Learned estimates of DFT results for materials that may not exist (not calculations)

* Mo3Ge on top of 4H-SiC(000-1): ML-r²SCAN with HSE06 band edges (remark: this method failed a lab check) n-type Schottky barrier height 1.45 eV
* ZrIr3 on GaN(10-10): ML-r²SCAN with HSE06 band edges (remark: this method failed a lab check) n-type Schottky barrier height 1.20 eV
* NiGa on top of SiGe(001): ML-r²SCAN with HSE06 band edges (remark: this method failed a lab check) n-type Schottky barrier height 0.70 eV
* VNi3 on GaP(001): ML-r²SCAN with HSE06 band edges (remark: this method failed a lab check) n-type Schottky barrier height 1.23 eV